amorphous Hf0.7Y0.3O1.85 on InAlAs2; ML-r2SCAN with hybrid band edges (remark: a learned potential made the glass; this method failed a lab check); conduction band offset of the insulator with respect to the semiconductor 1.87 eV
a-Sr0.6Ta0.4O1.6/Ga2AsP; ML-r2SCAN with hybrid band edges (remark: a learned potential made the glass; this method failed a lab check); conduction band offset of the insulator with respect to the semiconductor 1.42 eV
a-In0.9Ta0.1O1.6/1L MoSe2; ML-r2SCAN with hybrid band edges (remark: a learned potential made the glass; this method failed a lab check); conduction band offset of the insulator with respect to the semiconductor -0.96 eV
amorphous La2Si2O7 on In2AsP; ML-r2SCAN with hybrid band edges (remark: a learned potential made the glass; this method failed a lab check); conduction band offset of the insulator with respect to the semiconductor 3.73 eV
a-Ti2Y2O7/1L WS2; ML-r2SCAN with hybrid band edges (remark: a learned potential made the glass; this method failed a lab check); conduction band offset of the insulator with respect to the semiconductor 1.64 eV
amorphous Ti0.8Si0.2O1.71N0.19 on InAlAs2; ML-r2SCAN with hybrid band edges (remark: a learned potential made the glass; this method failed a lab check); conduction band offset of the insulator with respect to the semiconductor 0.56 eV
amorphous Ta0.9Sm0.1O2.4 on SiGe; ML-r2SCAN with hybrid band edges (remark: a learned potential made the glass; this method failed a lab check; 4f levels left out); conduction band offset of the insulator with respect to the semiconductor 1.05 eV
a-BeSiO3/1L WSe2; ML-r2SCAN with hybrid band edges (remark: a learned potential made the glass; this method failed a lab check); conduction band offset of the insulator with respect to the semiconductor 2.35 eV
a-In0.5Ta0.5O1.71N0.19/1L WS2; ML-r2SCAN with hybrid band edges (remark: a learned potential made the glass; this method failed a lab check); conduction band offset of the insulator with respect to the semiconductor 0.22 eV
amorphous B2O3 on 3C-SiC; ML-r2SCAN with hybrid band edges (remark: a learned potential made the glass; this method failed a lab check); conduction band offset of the insulator with respect to the semiconductor 4.24 eV
amorphous GaScO3 on GaN; ML-r2SCAN with hybrid band edges (remark: a learned potential made the glass; this method failed a lab check); conduction band offset of the insulator with respect to the semiconductor 1.18 eV
a-Al2Zn2O5/1L WS2; ML-r2SCAN with hybrid band edges (remark: a learned potential made the glass; this method failed a lab check); conduction band offset of the insulator with respect to the semiconductor 1.10 eV
a-Sc0.8Al0.2O1.5/1L WSe2; ML-r2SCAN with hybrid band edges (remark: a learned potential made the glass; this method failed a lab check); conduction band offset of the insulator with respect to the semiconductor 2.01 eV
a-Zr0.9P0.1O2.05/GaN; ML-r2SCAN with hybrid band edges (remark: a learned potential made the glass; this method failed a lab check); conduction band offset of the insulator with respect to the semiconductor 1.60 eV
a-Hf0.9P0.1O1.49N0.37/GaN; ML-r2SCAN with hybrid band edges (remark: a learned potential made the glass; this method failed a lab check); conduction band offset of the insulator with respect to the semiconductor 1.62 eV
a-Tm0.8Ti0.2O1.6/1L MoTe2; ML-r2SCAN with hybrid band edges (remark: a learned potential made the glass; this method failed a lab check; 4f levels left out); conduction band offset of the insulator with respect to the semiconductor 2.30 eV
a-Ga0.9Zn0.1O1.45/1L WS2; ML-r2SCAN with hybrid band edges (remark: a learned potential made the glass; this method failed a lab check); conduction band offset of the insulator with respect to the semiconductor -0.24 eV
a-Nb0.5Er0.5O1.22N0.52/GaN; ML-r2SCAN with hybrid band edges (remark: a learned potential made the glass; this method failed a lab check; 4f levels left out); conduction band offset of the insulator with respect to the semiconductor 0.48 eV
a-SiO1.45P0.36/4H-SiC; ML-r2SCAN with hybrid band edges (remark: a learned potential made the glass; this method failed a lab check); conduction band offset of the insulator with respect to the semiconductor 2.93 eV
a-Ta0.6Si0.4O2.3/GaAs; ML-r2SCAN with hybrid band edges (remark: a learned potential made the glass; this method failed a lab check); conduction band offset of the insulator with respect to the semiconductor 1.48 eV
a-Mg0.9Si0.1O1.1/GaN; ML-r2SCAN with hybrid band edges (remark: a learned potential made the glass; this method failed a lab check); conduction band offset of the insulator with respect to the semiconductor 1.38 eV
a-In0.7Y0.3O1.09N0.27/4H-SiC; ML-r2SCAN with hybrid band edges (remark: a learned potential made the glass; this method failed a lab check); conduction band offset of the insulator with respect to the semiconductor -1.85 eV
a-Al0.5Ti0.5O1.5N0.17/4H-SiC; ML-r2SCAN with hybrid band edges (remark: a learned potential made the glass; this method failed a lab check); conduction band offset of the insulator with respect to the semiconductor -0.22 eV
amorphous Ga0.7Ba0.3O1.35 on 4H-SiC; ML-r2SCAN with hybrid band edges (remark: a learned potential made the glass; this method failed a lab check); conduction band offset of the insulator with respect to the semiconductor -0.38 eV
a-Nb0.6Ge0.4O2.3/GaN; ML-r2SCAN with hybrid band edges (remark: a learned potential made the glass; this method failed a lab check); conduction band offset of the insulator with respect to the semiconductor 1.10 eV
a-BaO/SiGe; ML-r2SCAN with hybrid band edges (remark: a learned potential made the glass; this method failed a lab check); conduction band offset of the insulator with respect to the semiconductor 1.02 eV
a-Y0.5Dy0.5O1.29N0.14/GaN; ML-r2SCAN with hybrid band edges (remark: a learned potential made the glass; this method failed a lab check; 4f levels left out); conduction band offset of the insulator with respect to the semiconductor 1.24 eV
amorphous Si0.5Dy0.5O1.5N0.17 on GaN; ML-r2SCAN with hybrid band edges (remark: a learned potential made the glass; this method failed a lab check; 4f levels left out); conduction band offset of the insulator with respect to the semiconductor 2.60 eV
a-BeHfO3/Si; ML-r2SCAN with hybrid band edges (remark: a learned potential made the glass; this method failed a lab check); conduction band offset of the insulator with respect to the semiconductor 1.87 eV
amorphous Y2Si2O7 on monolayer WS2; ML-r2SCAN with hybrid band edges (remark: a learned potential made the glass; this method failed a lab check); conduction band offset of the insulator with respect to the semiconductor 2.55 eV
a-Al0.9Ba0.1O1.05N0.26/Si; ML-r2SCAN with hybrid band edges (remark: a learned potential made the glass; this method failed a lab check); conduction band offset of the insulator with respect to the semiconductor 1.37 eV
a-Y2O3/4H-SiC; ML-r2SCAN with hybrid band edges (remark: a learned potential made the glass; this method failed a lab check); conduction band offset of the insulator with respect to the semiconductor -0.21 eV